the junction between InAs0.9375P0.0625 and In0.5Al0.5As0.625Sb0.375 grown on In0.875Al0.125As(001) was studied in ML-HSE06 + spin-orbit coupling (remark: this method failed a lab check), where its barrier height for electrons going from InAs0.9375P0.0625 to In0.5Al0.5As0.625Sb0.375 equals 0.78 eV. Within ML-HSE06 + spin-orbit coupling, the junction between In0.875Ga0.125As0.5625P0.4375 and Al0.1875Ga0.8125As grown on GaAs0.875Sb0.125(110) (remark: this method failed a lab check) is found to have a barrier height for electrons going from In0.875Ga0.125As0.5625P0.4375 to Al0.1875Ga0.8125As of 0.33 eV. Within ML-HSE06 + spin-orbit coupling, CdS0.3125Se0.6875/ZnTe on InP(001) (remark: this method failed a lab check) is found to have a barrier height for electrons going from CdS0.3125Se0.6875 to ZnTe of 1.50 eV. the junction between InAs0.0625P0.9375 and In0.5Al0.5As grown on GaSb(110) was studied in ML-HSE06 + spin-orbit coupling (remark: this method failed a lab check), where its barrier height for electrons going from InAs0.0625P0.9375 to In0.5Al0.5As equals 0.18 eV. Within ML-HSE06 + spin-orbit coupling, Al0.125Ga0.875Sb/Hg0.6875Mg0.3125S0.9375Se0.0625 on InAs(001) (remark: this method failed a lab check) is found to have a barrier height for electrons going from Al0.125Ga0.875Sb to Hg0.6875Mg0.3125S0.9375Se0.0625 of -1.00 eV. Within ML-HSE06 + spin-orbit coupling, the junction between In0.1875Ga0.8125As and In0.1875Ga0.8125As0.9375P0.0625 grown on Si0.5Ge0.5(001) (remark: this method failed a lab check) is found to have a barrier height for electrons going from In0.1875Ga0.8125As to In0.1875Ga0.8125As0.9375P0.0625 of 0.04 eV. Within ML-HSE06 + spin-orbit coupling, the junction between CdSe and InAs0.625P0.375 grown on CdSe(110) (remark: this method failed a lab check) is found to have a barrier height for electrons going from CdSe to InAs0.625P0.375 of -0.21 eV. the junction between In0.375Ga0.625As and In0.5Al0.375Ga0.125As grown on In0.75Al0.25As(001) was studied in ML-HSE06 + spin-orbit coupling (remark: this method failed a lab check), where its barrier height for electrons going from In0.375Ga0.625As to In0.5Al0.375Ga0.125As equals 0.38 eV.